A fitted model's guesses for materials that may not exist

- amorphous Hf41Ti26Al24Sc9 oxide: ML-r2SCAN with HSE06's shift (remark: a learned potential made the glass; this method failed a lab check) estimated Tauc-plot optical bandgap 4.35 eV
- amorphous 83.9ZrO2-7.5Sc2O3-8.6MgO (mol%): ML-r2SCAN with HSE06's shift (remark: a learned potential made the glass; this method failed a lab check) estimated Tauc-plot optical bandgap 5.16 eV
- amorphous Sb14Ge26Te48Se12: ML-r2SCAN with HSE06's shift (remark: a learned potential made the glass; this method failed a lab check) estimated Tauc-plot optical bandgap 0.60 eV
- amorphous 78.5HfO2-7.5B2O3-14SiO2 (mol%): ML-r2SCAN with HSE06's shift (remark: a learned potential made the glass; this method failed a lab check) estimated Tauc-plot optical bandgap 5.68 eV
- amorphous Si93Mg7 oxide: ML-r2SCAN with HSE06's shift (remark: a learned potential made the glass; this method failed a lab check) estimated Tauc-plot optical bandgap 7.41 eV
- a-Si0.61Al0.24Ba0.15O1.113N0.412: ML-r2SCAN with HSE06's shift (remark: a learned potential made the glass; this method failed a lab check) estimated Tauc-plot optical bandgap 5.30 eV
- amorphous 60.9SnO2-30.4SiO2-8.7Al2O3 (mol%): ML-r2SCAN with HSE06's shift (remark: a learned potential made the glass; this method failed a lab check) estimated Tauc-plot optical bandgap 3.17 eV
- amorphous Ca92Y8 oxide: ML-r2SCAN with HSE06's shift (remark: a learned potential made the glass; this method failed a lab check) estimated Tauc-plot optical bandgap 4.36 eV
- amorphous Pb27S53Sb20: ML-r2SCAN with HSE06's shift (remark: a learned potential made the glass; this method failed a lab check) estimated Tauc-plot optical bandgap 1.49 eV
- amorphous 54.6Ga2O3-31.9SiO2-13.4La2O3 (mol%): ML-r2SCAN with HSE06's shift (remark: a learned potential made the glass; this method failed a lab check) estimated Tauc-plot optical bandgap 4.54 eV
- a-Si0.82Ca0.18O0.872N0.632: ML-r2SCAN with HSE06's shift (remark: a learned potential made the glass; this method failed a lab check) estimated Tauc-plot optical bandgap 5.28 eV
- a-Ta35Mg9Te56: ML-r2SCAN with HSE06's shift (remark: a learned potential made the glass; this method failed a lab check) estimated Tauc-plot optical bandgap 1.64 eV